Estimates, from a fitted model

Each compound, then its ML-estimated coefficient of linear thermal expansion [×10⁻⁶ K⁻¹]
Ta0.53Mo0.47, 6.6
V0.11Mo0.89, 5.9
Ba8Ga5Sn, 20.4
KAgGeS3, 21.5
InAs3O9, 8.2
Li0.95S0.05, 42.9
RhBe2, 9.7
CuGe3, 12.4